Machine-learning estimates, not calculations

Formula & Functional & Remark & Work of separation W$_{sep}$ [J/m^2] \\
\hline
P2$_1$3 RhSi(110) grown on Fm$\bar{3}$m Li$_2$S(110) & ML-predicted r²SCAN+rVV10 & this method failed a lab check: work of separation & 0.8 \\
Fm$\bar{3}$m Au(111) grown on P6$_3$/mmc Re(0001) & ML-predicted r²SCAN+rVV10 & - & 3.16 \\
P$\bar{4}$m2 Si$_3$Ge(210) [diamond structure (310)] grown on P6$_3$/mmc SrAgP(10$\bar{1}$2) & ML-predicted r²SCAN+rVV10 & - & 1.6 \\
Fd-3m LuIr2(111) on Fd-3m TiW(100) [bcc (100)] & ML-predicted r²SCAN+rVV10 & - & 5.06 \\
R-3m NaLuS2(0001) on Cmcm Ta3N5(001) & ML-predicted r²SCAN+rVV10 & - & 1.05 \\
P$\bar{6}$m2 NbN(10$\bar{1}$1) grown on P6$_3$/mmc BN(0001) & ML-predicted r²SCAN+rVV10 & this method failed a lab check: work of separation & 0.91 \\
P2$_1$/m Pt$_6$Si$_5$(001) grown on P4$_2$/ncm AuI(001) & ML-predicted r²SCAN+rVV10 & this method failed a lab check: work of separation & 0.56 \\
I-42d CuAlS2(101) on P63/mmc GaS(0001) & ML-predicted r²SCAN+rVV10 & - & 0.19 \\
Cmce Ga(001) grown on P2$_1$/m PbTi$_3$O$_7$(100) & ML-predicted r²SCAN+rVV10 & this method failed a lab check: work of separation & 0.7 \\
Cmc21 MoP2(010) on Immm Rb2PtS2(001) & ML-predicted r²SCAN+rVV10 & this method failed a lab check: work of separation & 0.55 \\
P6$_3$mc MoN(10$\bar{1}$0) grown on Fm$\bar{3}$m NaCl(110) & ML-predicted r²SCAN+rVV10 & this method failed a lab check: work of separation & 1.18 \\
P6$_3$/mmc Lu(0001) grown on Fddd Ag$_2$SO$_4$(001) & ML-predicted r²SCAN+rVV10 & this method failed a lab check: work of separation & 3.29 \\